Estimated by a model fitted to DFT

| compound | symmetry | system | functional | result |
|---|---|---|---|---|
| 4H-SiC | P63mc | Cl on C's site next to N on C's site | surrogate DFT-HSE06 | binding energy (positive if they attract) (Cl_C(-1) + N_C(+1) + e⁻ → Cl_C–N_C(-1)) 0.82 eV |
| monoclinic HfO2 | P2_1/c | Cr–Y complex (Cr_i–Y_Hf) | surrogate DFT-HSE06 | binding energy (positive if they attract) (Y_Hf(-1) + Cr_i(+3) → Y_Hf–Cr_i(+2)) 0.93 eV |
| alpha-Al2O3 | R-3c | K–Fe complex (K_i–Fe_Al) | ML-estimated DFT-HSE06 | binding energy (positive if they attract) (Fe_Al(+1) + K_i(+1) → Fe_Al–K_i(+2)) -0.17 eV |
| m-ZrO2 | - | W–Nb complex (W_Zr–Nb_Zr) | ML-estimated DFT-HSE06 | binding energy (positive if they attract) (Fermi level at the conduction band's bottom) -0.08 eV |